Machine-learning estimates, not calculations

N-terminated Ta2N (−12−11) covered by Zr (0001) by surrogate r2SCAN+rVV10 (remark: this method has passed no lab check, and failed one on pairs that react) → work of separation 4.74 J m⁻²
hexagonal TiB2 (0001) on a cubic SnTe (100) substrate by surrogate r2SCAN+rVV10 (remark: this method failed a lab check: work of separation) → work of separation 3.09 J m⁻²
cubic LuS (100) on a cubic InAs (100) substrate by surrogate r2SCAN+rVV10 (remark: this method failed a lab check: work of separation) → work of separation 1.11 J m⁻²
tetragonal CuAl2 (101) on a cubic Mo (111) substrate by surrogate r2SCAN+rVV10 → work of separation 4.1 J m⁻²
cubic Nb3Ge (111) on a cubic CdF2 (111) substrate by surrogate r2SCAN+rVV10 (remark: this method failed a lab check: work of separation) → work of separation 1.6 J m⁻²
P4/mmm CuAu(001) on Im-3m Ta(110) by surrogate r2SCAN+rVV10 → work of separation 4.06 J m⁻²
hexagonal Hf (10-10) on a tetragonal ScVO4 (110) substrate by surrogate r2SCAN+rVV10 (remark: this method failed a lab check: work of separation) → work of separation 3.88 J m⁻²
Fd-3m PrPt2(100) on R-3 YI3(0001) by surrogate r2SCAN+rVV10 (remark: this method failed a lab check: work of separation) → work of separation 0.63 J m⁻²
tetragonal Ti3Ge (101) on a rhombohedral PdCoO2 (0001) substrate by surrogate r2SCAN+rVV10 → work of separation 5.4 J m⁻²
orthorhombic Sb2Se3 (100) on a cubic PbTiO3 (100) substrate by surrogate r2SCAN+rVV10 → work of separation 0.42 J m⁻²
hexagonal Ti (10-11) on a cubic NbRh3 (110) substrate by surrogate r2SCAN+rVV10 → work of separation 5.58 J m⁻²
tetragonal TaRu (111) on a cubic NiAl (110) substrate by surrogate r2SCAN+rVV10 → work of separation 4.17 J m⁻²
Pnma NiSi(111) on Fd-3m C(100) by surrogate r2SCAN+rVV10 (remark: this method failed a lab check: work of separation) → work of separation 6.09 J m⁻²
tetragonal Sn (110) on a tetragonal LaOCl (001) substrate by surrogate r2SCAN+rVV10 (remark: this method failed a lab check: work of separation) → work of separation 0.35 J m⁻²
hexagonal Mg (0001) on a 4H SiC (0001)B substrate by surrogate r2SCAN+rVV10 (remark: this method failed a lab check: work of separation) → work of separation 2.97 J m⁻²
Fd-3m LaMg2(100) on F-43m TiPtGe(100) by surrogate r2SCAN+rVV10 (remark: this method failed a lab check: work of separation) → work of separation 2.78 J m⁻²
P-62m Pd2Ge(10-10) on F-43m CuCl(110) by surrogate r2SCAN+rVV10 (remark: this method failed a lab check: work of separation) → work of separation 1.01 J m⁻²
hexagonal Be (10-10) on a cubic LaBi (100) substrate by surrogate r2SCAN+rVV10 → work of separation 1.41 J m⁻²
cubic NdPt2 (110) on a W (110) [Im-3m] substrate by surrogate r2SCAN+rVV10 → work of separation 4.15 J m⁻²
C2/m Pt3Si(11-1) on Fd-3m LaRh2(111) by surrogate r2SCAN+rVV10 → work of separation 3.43 J m⁻²
C2/m Pt3Si(110) on Pm-3m NbRh3(110) by surrogate r2SCAN+rVV10 → work of separation 4.41 J m⁻²
hexagonal TaB2 (10-11) on an orthorhombic KO (111) substrate by surrogate r2SCAN+rVV10 (remark: this method failed a lab check: work of separation) → work of separation 0.51 J m⁻²
tetragonal Sn (100) on a cubic Fe (100) substrate by surrogate r2SCAN+rVV10 → work of separation 3.21 J m⁻²
Cmcm ScGe2(021) on Pm-3m LaPd3(110) by surrogate r2SCAN+rVV10 → work of separation 3.05 J m⁻²